Q: What does ML-r2SCAN+rVV10 with HSE06 band edges give for the CaS(100) [Fm-3m]/AlSb(110) [F-43m] interface?
A: The VBO (CaS relative to AlSb) is -1.89 eV.